Machine-learning estimates, not calculations

With surrogate DFT-HSE06, we obtain for a Lu–F defect pair (Lu_Hf–F_i) in o-hafnium(IV) oxide [No. 29] (remark: shallow levels aren't counted) a transition level above valence band (0/-1) of 1.09 eV.